Estimates, from a fitted model

For each compound: ML-estimated incompressibility [GPa]; ML-estimated formation enthalpy [eV per atom]; ML-estimated Young's modulus [GPa]; ML-estimated Debye temperature θ_D [kelvins]; ML-estimated modulus of rigidity [GPa]
Ba$_{4}$Cr$_{2}$FeSe$_{6}$F$_{4}$ = 52, -2.3, 65, 233, 25.4
Fe-W-Ta-Ru compound FeWTaRu = 280, -0.15, 277, 323, 103
La0.25Nd0.75CO3F = 110, -2.9, 108, 419, 42.3
hafnium nickel nitride Hf$_{3}$Ni$_{2}$N = 190, -0.9, 221, 310, 84
silver potassium sulfide Ag$_{1.5484}$K$_{0.4116}$S = 42, -0.45, 35.3, 184, 13.6
Lu-Fe-Re compound LuFeRe = 170, -0.20, 166, 252, 61
Mn3Bi2 [P-3m1] = 39, -0.03, 48.9, 165, 19.0
tetragonal terbium aluminum germanide TbAlGe [#109] = 90, -0.72, 136, 391, 57
beryllium strontium fluoride BeSrF$_{4}$ = 59, -4.0, 71, 384, 28.8
Ce$_{3}$Nb$_{4}$Si$_{3}$O$_{22}$ = 110, -3.2, 148, 445, 57
In2Si [Fm-3m] = 51, 0.06, 35.0, 170, 12.7
titanium thallium tin carbide Ti$_{2}$Tl$_{0.25}$Sn$_{0.75}$C = 150, -0.74, 221, 472, 91
tetragonal cesium potassium oxide Cs$_{0.9}$K$_{0.1}$O$_{1.87}$ [#139] = 19, -1.0, 17.3, 142, 6.3
CdBrF = 40, -1.7, 44.1, 198, 16.9
Sm1.9Bi0.1Ir2O7 = 200, -2.2, 191, 388, 72
NiO$_{0.9}$S$_{0.1}$ = 180, -1.2, 212, 546, 83
Ba$_{4}$SeI$_{6}$ = 22, -2.2, 29.3, 145, 11.5
CrOF = 130, -2.7, 181, 559, 73
Mg0.71Fe2.29O4 = 190, -2.0, 199, 596, 73
sodium iron phosphide NaFeP = 56, -0.54, 93, 377, 37.4
magnesium chromium rhenium oxide Mg$_{2}$CrReO$_{6}$ = 180, -2.4, 236, 578, 92
Y2Si4InN6 = 140, -1.3, 241, 600, 97
lanthanum copper arsenide La$_{3}$Cu$_{20}$As$_{6}$ = 100, -0.34, 116, 291, 43.2
monoclinic TiCr$_{2}$Pb$_{2}$ClO$_{7}$F [#4] = 58, -2.2, 77, 287, 30.7
FeH$_{10}$C$_{3}$ = 17, -0.07, 25.9, 377, 10.4
hafnium iron nitride Hf$_{2}$FeN = 180, -1.0, 233, 338, 91
bromine chloride (BrCl) = 7.5, -0.12, 11.9, 128, 4.62
MgBi4Se7 = 47, -0.48, 53, 183, 21.1
scandium copper antimonide Sc$_{2}$CuSb$_{2}$ = 70, -0.9, 109, 308, 43.1
zirconium strontium oxide Zr$_{4}$Sr$_{2}$O = 71, -0.9, 87, 248, 33.9
CoH$_{4}$SeO$_{5}$ = 38, -1.0, 51, 368, 19.9
TiSe6PbTe = 34, -0.52, 39.5, 177, 15.6